# ML estimates for real and hypothetical materials (not calculations)

Sb2OSe2 (space group R3m), Sn on Sb's site, in the growth that favours it most | ML-r2SCAN+rVV10 with HSE06 band edges (remark: further charges may be stable) | E$_{f}$(q = 0, E$_{F}$ = E$_{VBM}$): 0.87 eV
Sn3GeS4 (space group P-1), Br on S's site, in the growth that favours it most | ML-r2SCAN+rVV10 with HSE06 band edges (remark: further charges may be stable) | E$_{f}$(q = 0, E$_{F}$ = E$_{VBM}$): 1.33 eV
Zn5Se4S (space group R3m), Co on Zn's site, in the growth that favours it most | ML-r2SCAN with HSE06 band edges (remark: further charges may be stable) | E$_{f}$(q = 0, E$_{F}$ = E$_{VBM}$): 0.09 eV
tetragonal ordered Ba$_{0.5}$Ca$_{0.5}$Te$_{2}$ (space group P4/nbm, No. 125), N dopant on a Te site, in the growth limit that most favours this defect | ML-r2SCAN+rVV10 with HSE06 band edges (remark: further charges may be stable) | E$_{f}$(q = 0, E$_{F}$ = E$_{VBM}$): 3.92 eV
cubic In$_{4}$Ga$_{2}$Sn$_{3}$Te$_{9}$ (space group Ia-3d, No. 230), missing Te atom, in the growth limit that most favours this defect | ML-r2SCAN+rVV10 with HSE06 band edges (remark: further charges may be stable) | E$_{f}$(q = 0, E$_{F}$ = E$_{VBM}$): 1.43 eV
orthorhombic CuP$_{2}$Se (space group Pbca, No. 61), H interstitial, in the growth limit that most favours this defect | ML-r2SCAN+rVV10 with HSE06 band edges (remark: further charges may be stable) | E$_{f}$(q = 0, E$_{F}$ = E$_{VBM}$): 1.65 eV
Ga3NbTe4 (space group P-43m), Nb on Ga's site, in the growth that favours it most | ML-r2SCAN+rVV10 with HSE06 band edges (remark: further charges may be stable) | E$_{f}$(q = 0, E$_{F}$ = E$_{VBM}$): 2.09 eV
tetragonal ordered InAs$_{0.5}$P$_{0.5}$ (space group I-42d, No. 122), O dopant on an As site, in the growth limit that most favours this defect | ML-r2SCAN+rVV10 with HSE06 band edges (remark: further charges may be stable) | E$_{f}$(q = 0, E$_{F}$ = E$_{VBM}$): 1.93 eV
tetragonal ordered Hg$_{0.75}$Mg$_{0.25}$S (space group I-42m, No. 121), N dopant on a S site, in the growth limit that most favours this defect | ML-r2SCAN+rVV10 with HSE06 band edges (remark: further charges may be stable) | E$_{f}$(q = 0, E$_{F}$ = E$_{VBM}$): 4.11 eV
CdAu2SiS4 (space group I-42d), Au on Si's site, in the growth that favours it most | ML-r2SCAN with HSE06 band edges (remark: further charges may be stable) | E$_{f}$(q = 0, E$_{F}$ = E$_{VBM}$): 1.92 eV
monoclinic Ag$_{3}$SbBr$_{2}$O$_{2}$ (space group C2, No. 5), missing Ag atom, in the growth limit that most favours this defect | ML-r2SCAN+rVV10 with HSE06 band edges (remark: further charges may be stable) | E$_{f}$(q = 0, E$_{F}$ = E$_{VBM}$): 0.93 eV
Y4Zr3O12 (space group P-1), interstitial O, in the growth that favours it most | ML-r2SCAN with HSE06 band edges (remark: further charges may be stable) | E$_{f}$(q = 0, E$_{F}$ = E$_{VBM}$): 2.08 eV